Rb$_2$Mg$_3$BiB$_5$TeO$_{16}$ (space group P$\bar{1}$) / ML-r2SCAN / effective mass of holes: 7.9 mₑ
BaLaCuSeO$_2$ (space group P$\bar{1}$) / ML-r2SCAN+rVV10 / effective mass of holes: 1.63 mₑ
MnAu$_2$O$_4$ (space group C2/c) / ML-r2SCAN / effective mass of holes: 2.50 mₑ
RaGeF$_6$ (space group C2/m) / ML-r2SCAN+U / effective mass of holes: 5.3 mₑ
CsAu3Se2 (space group P-3m1) / ML-r2SCAN+rVV10 / effective mass of holes: 0.55 mₑ
Na$_4$BiAgO$_6$ (space group C2) / ML-r2SCAN / effective mass of holes: 7.3 mₑ
O22H12P4 (space group P-1) / ML-r2SCAN+rVV10 / effective mass of holes: 17.6 mₑ
Sr$_2$SiGeMo$_2$O$_{10}$ (space group P$\bar{1}$) / ML-r2SCAN / effective mass of holes: 3.6 mₑ
InHf9TaO21 (space group P-1) / ML-r2SCAN / effective mass of holes: 5.2 mₑ
Li$_2$CaOsCl$_8$ (space group P$\bar{1}$) / ML-r2SCAN+rVV10 / effective mass of holes: 6.8 mₑ
CsCdSb (space group P4/nmm) / ML-r2SCAN+rVV10 / effective mass of holes: 0.47 mₑ
Ge6H4AgN3O3 (space group P-1) / ML-r2SCAN+rVV10 / effective mass of holes: 1.70 mₑ
RaCd$_4$SiTe$_5$S$_2$ (space group Ama2) / ML-HSE06 with spin-orbit coupling where it matters, averaged at 300 K, over all directions / average hole effective mass (HSE06): 0.63 mₑ
FeNAsO$_6$ (space group P31m) / ML-r2SCAN+U / effective mass of holes: 6.3 mₑ
Sr7IrI6O7 (space group P4_2/mnm, No. 136) / ML-r2SCAN+rVV10 / effective mass of holes: 3.6 mₑ
Al(S2)F2 (space group P-1) / ML-r2SCAN+U+rVV10 / effective mass of holes: 1.77 mₑ
Ti$_2$Ge$_3$SiF$_{18}$ (space group P$\bar{1}$) / ML-r2SCAN / effective mass of holes: 5.5 mₑ
C$_5$H$_8$BrPO$_3$ (space group P2$_1$2$_1$2$_1$) / ML-r2SCAN+rVV10 / effective mass of holes: 9.0 mₑ
LiH2N5Rb (space group Cc) / ML-r2SCAN+rVV10 / effective mass of holes: 10.8 mₑ
MgB$_2$O$_4$ (space group P$\bar{4}$2m) / ML-r2SCAN / effective mass of holes: 2.55 mₑ
BaMgBiI (space group P-3m1) / ML-r2SCAN / effective mass of holes: 1.05 mₑ
C8H28Cl8N4O2Sn (space group P-1) / ML-r2SCAN+rVV10 / effective mass of holes: 10.8 mₑ
Sb$_2$Te$_2$S (space group R3m) / ML-r2SCAN+rVV10 / effective mass of holes: 0.265 mₑ
Cs$_{20}$RbAg$_3$Se$_4$O$_8$ (space group I4/mcm) / ML-r2SCAN+rVV10 / effective mass of holes: 3.08 mₑ